Predictions of a model fitted to DFT for real and hypothetical materials (not calculations):

| Crystal | Symmetry | System | Method | Remark | Result |
|---|---|---|---|---|---|
| La2BeSi3O10 | Pca21 | S-on-O substitution, in the growth limit that most favours this defect | ML-r²SCAN with HSE06 band edges | further charges may be stable | formation energy at the VBM for charge state +1 -0.5 eV |
| amorphous hafnium phosphorus yttrium oxide (P/(Hf+P+Y) = 0.11, Y/(Hf+P+Y) = 0.03) | - | - | ML-r²SCAN+rVV10 | a learned potential made the glass | mean coordination of the cations 6.1 |
| SBrCl | R3m | - | ML-r2SCAN | - | estimated smallest direct gap 2.3 eV |
| MgNi6Pd2Pt3 intermetallic | P4/mmm | - | ML-r2SCAN | - | imaginary part of the interband dielectric function at 1 eV 44 |